Approximate values from a learned model for possibly hypothetical materials:

| crystal | space group | case | functional | work function [eV] |
|---|---|---|---|---|
| orthorhombic Nb3B4 | #71 | (150) slab | ML-DFT (r2SCAN) | 4.16 |
| hexagonal CaGdCo2Al2 | #194 | (10-10) slab | ML-DFT (r2SCAN) | 2.96 |